Surrogate-model predictions

Within ML-predicted r²SCAN+rVV10, orthorhombic SrSnO<sub>3</sub>(001) with a half-Heusler LiAlSi(110) overlayer is found to have a work of separation of 2.15 J/m².

rhombohedral NaInS<sub>2</sub>(10-14) with a tetragonal PbTiO<sub>3</sub>(100) overlayer was studied in ML-predicted r²SCAN+rVV10, where its work of separation equals 1.18 J/m².

Within ML-predicted r²SCAN+rVV10, tetragonal KGa<sub>3</sub>(112) with a B2 ErMg(100) overlayer (remark: this method failed a lab check: work of separation) is found to have a work of separation of 2.15 J/m².

Within ML-predicted r²SCAN+rVV10, rhombohedral NiS(02-21) with a hexagonal NbSe<sub>2</sub>(0001) overlayer is found to have a work of separation of 0.55 J/m².

monoclinic Y<sub>2</sub>SiO<sub>5</sub>(10-1) with a β′-TaRu(110) overlayer was studied in ML-predicted r²SCAN+rVV10 (remark: this method failed a lab check: work of separation), where its work of separation equals 1.64 J/m².

Within ML-predicted r²SCAN+rVV10, P42/mnm SnO2(110) on F-43m ErAuSn(110) is found to have a work of separation of 2.25 J/m².

trigonal ZrTe<sub>2</sub>(0001) with an orthorhombic SrSn(010) overlayer was studied in ML-predicted r²SCAN+rVV10, where its work of separation equals 0.91 J/m².

monoclinic Pt<sub>3</sub>Si(110) with an orthorhombic IrSi(010) overlayer was studied in ML-predicted r²SCAN+rVV10, where its work of separation equals 3.57 J/m².

Within ML-predicted r²SCAN+rVV10, I4/mcm Co2B(101) on I41md NbP(001) is found to have a work of separation of 4.82 J/m².

orthorhombic In<sub>4</sub>Te<sub>3</sub>(010) with a cubic LaRh<sub>2</sub>(110) overlayer was studied in ML-predicted r²SCAN+rVV10 (remark: this method failed a lab check: work of separation), where its work of separation equals 1.41 J/m².

B2 ErMg(100) with a hexagonal AuSn(0001) overlayer was studied in ML-predicted r²SCAN+rVV10, where its work of separation equals 3.35 J/m².

rhombohedral MgTiO<sub>3</sub>(0001) with an orthorhombic RuP<sub>2</sub>(010) overlayer was studied in ML-predicted r²SCAN+rVV10, where its work of separation equals 0.48 J/m².

Within ML-predicted r²SCAN+rVV10, Pnma CaSnO3(001) on P-62m CaP(10-10) is found to have a work of separation of 1.79 J/m².

cubic FeCo(110) with a C15 NdPt<sub>2</sub>(110) overlayer was studied in ML-predicted r²SCAN+rVV10, where its work of separation equals 3.34 J/m².

Within ML-predicted r²SCAN+rVV10, cubic PbS(110) with an antiperovskite Ti<sub>3</sub>AlN(100) overlayer (remark: this method failed a lab check: work of separation) is found to have a work of separation of 1.71 J/m².

orthorhombic perovskite-structured LaGaO<sub>3</sub>(010) with a Zr(0001) overlayer was studied in ML-predicted r²SCAN+rVV10 (remark: this method failed a lab check: a work of adhesion's change between two substrates), where its work of separation equals 3.82 J/m².

Within ML-predicted r²SCAN+rVV10, Pd(111) on GaPO4(01−12) (berlinite structure) (remark: this method failed a lab check: a work of adhesion's change between two substrates) is found to have a work of separation of 1.01 J/m².

β-NaN<sub>3</sub>(11-20) with a ZrSi2-type HfGe<sub>2</sub>(021) overlayer was studied in ML-predicted r²SCAN+rVV10 (remark: this method failed a lab check: work of separation), where its work of separation equals 0.4 J/m².

zircon-structured YPO<sub>4</sub>(100) with a CuPd(110) overlayer was studied in ML-predicted r²SCAN+rVV10 (remark: this method failed a lab check: a work of adhesion's change between two substrates), where its work of separation equals 0.85 J/m².

rhombohedral SmSI(0001) with a C15 ZrW<sub>2</sub>(111) overlayer was studied in ML-predicted r²SCAN+rVV10 (remark: this method failed a lab check: work of separation), where its work of separation equals 0.95 J/m².

Within ML-predicted r²SCAN+rVV10, tetragonal K<sub>2</sub>HgO<sub>2</sub>(110) with an orthorhombic MoP<sub>2</sub>(010) overlayer (remark: this method failed a lab check: work of separation) is found to have a work of separation of 0.41 J/m².

ruthenium diboride-structured OsB<sub>2</sub>(210) with an Al<sub>3</sub>Sc(111) overlayer was studied in ML-predicted r²SCAN+rVV10 (remark: this method has passed no lab check, and failed one on pairs that react), where its work of separation equals 2.97 J/m².

Within ML-predicted r²SCAN+rVV10, P4/mmm BaNb7O9(001) on Pm-3m TiRu(110) is found to have a work of separation of 2.19 J/m².

P6/mmm YGa2(10-11) on F-43m AlAs(110) was studied in ML-predicted r²SCAN+rVV10 (remark: this method failed a lab check: work of separation), where its work of separation equals 1.47 J/m².

Within ML-predicted r²SCAN+rVV10, anti-Ruddlesden-Popper Ca<sub>4</sub>P<sub>2</sub>O(001) with a rhombohedral PdCoO<sub>2</sub>(01-15) overlayer (remark: this method failed a lab check: work of separation) is found to have a work of separation of 2.25 J/m².

Within ML-predicted r²SCAN+rVV10, hexagonal NbN(10-10) with a MAX-phase V<sub>2</sub>GaC(0001) overlayer is found to have a work of separation of 4.79 J/m².

α-AlAsO<sub>4</sub>(10-12) with a hexagonal MoC(11-20) overlayer was studied in ML-predicted r²SCAN+rVV10 (remark: this method failed a lab check: work of separation), where its work of separation equals 2.72 J/m².

rutile CoF<sub>2</sub>(100) with a B2 YAg(100) overlayer was studied in ML-predicted r²SCAN+rVV10 (remark: this method failed a lab check: work of separation), where its work of separation equals 3.18 J/m².

Within ML-predicted r²SCAN+rVV10, orthorhombic VB(010) with a cubic ZrRu(100) overlayer is found to have a work of separation of 5.45 J/m².

Within ML-predicted r²SCAN+rVV10, anti-rutile-structured Ti<sub>2</sub>N(110) with a CuPd(110) overlayer (remark: this method has passed no lab check, and failed one on pairs that react) is found to have a work of separation of 3.66 J/m².

Within ML-predicted r²SCAN+rVV10, R-3m PdCoO2(01-15) on R3m CsGeI3(11-20) (remark: this method failed a lab check: work of separation) is found to have a work of separation of 0.95 J/m².

Within ML-predicted r²SCAN+rVV10, I4/mmm Ba2ZrS4(001) on Fm-3m AgBr(100) is found to have a work of separation of 0.65 J/m².